Estimates, from a fitted model

# ML-estimated incompressibility [GPa]; ML-estimated thermal conductivity [W/(m K)]; ML-estimated energy of formation [eV/atom]
CClO (Pmmn, orthorhombic), 7.2, 2.98, -0.53
PbGaO3, 130, 3.66, -1.62
DyMn3, 77, 4.54, -0.12
CaFeGe, 69, 3.58, -0.41
Mn0.018Ni0.982H2O2, 55, 7.3, -1.14
Ga0.5Zr0.5F3.5, 57, 3.50, -3.51
Rb0.15Ni0.85 (P63/mmc, hexagonal), 100, 30.4, 0.03
HgSe0.6S0.4, 56, 0.77, -0.23
BaFe2B9 (P6/mmm, hexagonal), 170, 14.6, -0.34
Rb3N, 10, 1.26, 0.08
Yb2CrRh, 71, 7.7, -0.35
GeMoI6, 11, 0.70, -0.34
AlCe1.8H2.3La0.2, 58, 2.56, -0.60
B4Cd3O9, 120, 5.2, -2.22
Gd2NiReSb2O9, 110, 1.40, -2.30
AgBO2, 65, 2.89, -1.70